Machine-learning estimates, not calculations

* AgGaS2(101) [I-42d]/SrZrO3(001) [Pnma] interface: ML-estimated r2SCAN+rVV10 W_sep 1.2 J/m²
* SrSn(111) [Cmcm]/NbAs(101) [I41md] interface: ML-estimated r2SCAN+rVV10 W_sep 1.98 J/m²
* LuPd(110) [Pm-3m]/TaAs(001) [I41md] interface: ML-estimated r2SCAN+rVV10 W_sep 3.32 J/m²
* Nb3Si2(111) [P4/mbm]/In(101) [I4/mmm] interface: ML-estimated r2SCAN+rVV10 W_sep 2.56 J/m²
* LaMg(110) [Pm-3m]/HfIr3(110) [Pm-3m] interface: ML-estimated r2SCAN+rVV10 W_sep 4.49 J/m²
* Fd-3m PrPt2(111) on Cmc21 Mg2PN3(100): ML-estimated r2SCAN+rVV10 (remark: this method failed a lab check: work of separation) W_sep 2.04 J/m²
* Ag(111) [Fm-3m]/Li3Sb(100) [Fm-3m] interface: ML-estimated r2SCAN+rVV10 (remark: this method failed a lab check: work of separation) W_sep 1.05 J/m²
* VC(001) (rock salt structure)–Cu(111) interface: ML-estimated r2SCAN+rVV10 (remark: this method has passed no lab check, and failed one on pairs that react) W_sep 2.45 J/m²